Machine-learning estimates for real and hypothetical materials:

1. Y$_{6}$FeNiIr$_{5}$ intermetallic in Pm, #6: ML-r2SCAN+rVV10 elastic constant C$_{12}$ 95 GPa
2. CoNi2Cu4 in I4/mmm: ML-DFT (r2SCAN) elastic constant C$_{12}$ 129 GPa
3. Ca$_{2}$Pd$_{5}$Ge$_{2}$ (calcium palladium germanide) in P4/mmm, #123: ML-DFT (r2SCAN) elastic constant C$_{12}$ 75 GPa
4. Ho$_{3}$CoO$_{6}$ (holmium cobalt oxide) in Cmc2$_{1}$, #36: ML-r2SCAN+U and HSE06 elastic constant C$_{12}$ 83 GPa
5. CaNi intermetallic in P6$_{3}$/mmc, #194: ML-DFT (r2SCAN) elastic constant C$_{12}$ 37 GPa
6. Ca$_{2}$MgIr$_{3}$Ge$_{4}$ (calcium magnesium iridium germanide) in Pmn2$_{1}$, #31: ML-DFT (r2SCAN) elastic constant C$_{12}$ 81 GPa
7. LiScS$_{2}$ (lithium scandium sulfide) in R$\bar{3}$m, #166: ML-DFT (r2SCAN) elastic constant C$_{12}$ 36 GPa
8. Zr$_{3}$Ta$_{3}$N (zirconium tantalum nitride) in Fd$\bar{3}$m, #227: ML-DFT (r2SCAN) elastic constant C$_{12}$ 129 GPa
9. TiMo$_{3}$Ir$_{4}$ intermetallic in P4/mmm, #123: ML-DFT (r2SCAN) elastic constant C$_{12}$ 148 GPa
10. C$_{10}$H$_{15}$BrO in P2$_{1}$, #4: ML-r2SCAN+rVV10 elastic constant C$_{12}$ 6 GPa
11. Cs$_{3}$BO$_{3}$ in R$\bar{3}$c, #167: ML-DFT (r2SCAN) elastic constant C$_{12}$ 21 GPa
12. Ca$_{4}$Ru$_{3}$In intermetallic in Pmm2, #25: ML-DFT (r2SCAN) elastic constant C$_{12}$ 39 GPa